Estimates for ideal, clean interfaces

6H SiC(0001)B deposited on PtS₂(0001) [P3̄m1] by ML-r²SCAN+rVV10 → work of separation 0.81 J/m²
TiAl(101) [P4/mmm] deposited on CoSn(101̄0) [P6/mmm] by ML-r²SCAN+rVV10 → work of separation 3.1 J/m²